Predictions of a model fitted to DFT (not calculations).

Calculations on a neutral Cu vacancy in TaCu2 in I4/mmm (Cu-rich) with ML-r2SCAN yield a unrelaxed formation energy of 1.4 eV.